Q: What does ML-HSE06 with spin-orbit coupling where it matters, averaged at 300 K give for C3H6AuIN2S (space group P21/c)?
A: The avg. m$_h$* at the HSE06 level is 1.6 m_0.

Task: estimate the ML-r²SCAN result for ZrHfH (space group P4/nmm, no. 129).
Answer: estimated band gap 0.0 eV